Estimates, from a fitted model

Columns: ML-estimated enthalpy of formation from the elements [eV/atom]; ML-estimated thermal conductivity [W/(m K)]; ML-estimated Vickers hardness [gigapascals]; ML-estimated compression modulus [GPa]
NaCaN is -0.53, 4.65, 4.04, 66
CoBi is 0.10, 15.9, 3.86, 110
GaH5Sr (P2_1/c, monoclinic) is -0.27, 2.09, 2.59, 26
DyClS is -2.47, 1.96, 2.18, 42
Mg2O3 is -2.47, 15.0, 9.6, 150
NaAl2H7 is -0.12, 4.81, 2.51, 22
Co2Ge5 is -0.14, 12.1, 6.0, 130
CeMnZn6W2N10 is -0.56, 4.69, 9.2, 150
Sr2GeO4 is -2.86, 2.61, 5.1, 90
Al2HBr7 is -1.15, 0.78, 0.68, 7.4
Ca6GdN3Cl6 is -2.21, 1.79, 3.09, 51
BBrO is -1.68, 4.61, 2.84, 12
HfNb2 is -0.05, 17.2, 2.91, 140
Sm(CrGe)2 is -0.50, 4.17, 4.67, 90
La2C2.525N0.5 (I-43d, cubic) is -0.56, 3.53, 7.7, 100
RbZnI3 is -1.16, 0.447, 0.57, 12
NI3 is 0.35, 1.11, 0.69, 8
TbBrO is -3.27, 3.14, 2.82, 48
LuAu5 is -0.41, 44.2, 2.49, 140
Zr3Si is -0.63, 6.6, 9.5, 110
LaIn2 is -0.58, 8.8, 2.13, 56
CeI5Br2 is -1.03, 0.59, 0.82, 10
PtCo2Si is -0.41, 17.0, 6.5, 240
YAl5Pt2 is -0.92, 25.9, 7.7, 130
Yb6Ce5Mn2Ni8 is -0.30, 1.57, 2.24, 54
Li1.5In0.5 is -0.24, 42.7, 0.99, 26
Ga2Rh is -0.57, 21.9, 5.2, 140
Sm2MnN3 is -1.42, 4.41, 10.5, 160
Fe3Te2 is -0.14, 4.75, 2.51, 47
La3Cu6Si8Rh6 is -0.70, 15.8, 7.2, 140
BrF is -0.58, 1.32, 0.75, 10
MgHg3 is -0.16, 46.9, 0.77, 47